# Values estimated by a neural network for known or invented materials (not calculations)

amorphous Mg0.8Lu0.2O1.1 on GaN was studied in ML-r2SCAN with hybrid band edges (remark: a learned potential made the glass; this method failed a lab check), where its conduction band offset (Mg0.8Lu0.2O1.1 relative to GaN) equals 0.98 eV. Within ML-G0W0 with spin-orbit coupling, CdSn8Hg3P4O22 (P-1) is found to have a predicted band-gap energy of 3.07 eV.